Estimated by a model fitted to DFT

Be(0001) on HfC(001) (rock salt structure)
functional: ML-estimated r²SCAN+rVV10
remark: this method has passed no lab check, and failed one on pairs that react
work of separation: 2.14 J/m^2

fcc Au (110) covered by orthorhombic Co2Si (001)
functional: ML-estimated r²SCAN+rVV10
work of separation: 2.89 J/m^2

β-W (110) covered by A15 Cr3Si (110)
functional: ML-estimated r²SCAN+rVV10
work of separation: 6.07 J/m^2

cubic CsBr (100) covered by tetragonal SnO (001)
functional: ML-estimated r²SCAN+rVV10
work of separation: 0.14 J/m^2

orthorhombic K2Se3 (110) covered by cubic Si (111)
functional: ML-estimated r²SCAN+rVV10
work of separation: 1.43 J/m^2

fcc Th (110) covered by orthorhombic Co2Si (001)
functional: ML-estimated r²SCAN+rVV10
work of separation: 3.8 J/m^2

hexagonal InN (10-10) covered by C15 LuIr2 (100)
functional: ML-estimated r²SCAN+rVV10
remark: this method failed a lab check: work of separation
work of separation: 2.66 J/m^2

Fd-3m TiW(100) [bcc (100)] on P42/nmc HfO2(001)
functional: ML-estimated r²SCAN+rVV10
remark: this method failed a lab check: work of separation
work of separation: 2.35 J/m^2

cubic PbTe (110) covered by cubic V3Sn (100)
functional: ML-estimated r²SCAN+rVV10
remark: this method failed a lab check: work of separation
work of separation: 1.49 J/m^2

orthorhombic GdAlO3 (110) covered by trigonal NiTe2 (0001)
functional: ML-estimated r²SCAN+rVV10
remark: this method failed a lab check: work of separation
work of separation: 0.36 J/m^2

rhombohedral Ga2O3 (0001) covered by cubic ZrB12 (111)
functional: ML-estimated r²SCAN+rVV10
remark: this method failed a lab check: work of separation
work of separation: 1.92 J/m^2

Fm-3m Ag(111) on P63/mmc C(0001)
functional: ML-estimated r²SCAN+rVV10
work of separation: 0.45 J/m^2